Formula; Method; Wad (unrelaxed) [J/m^2]
Au(110)–single-layer PtS₂ interface; ML-r2SCAN+rVV10; 0.9
Os(0001)–single-layer SnSe interface; ML-r2SCAN+rVV10; 2.5
Sn(101)–single-layer TiS₃ interface; ML-r2SCAN+rVV10; 0.4
monolayer GaSe on W(111); ML-r2SCAN+rVV10; 3.7
monolayer MoSi2N4 on TaC(100); ML-r2SCAN+rVV10; 0.5
As(011̄2)–single-layer ZrSe₂ interface; ML-r2SCAN+rVV10; 0.4
Pb(111)–single-layer MoSe₂ interface; ML-r2SCAN+rVV10; 0.4
ZrSiTe–single-layer ZrS₂ interface; ML-r2SCAN+rVV10; 0.3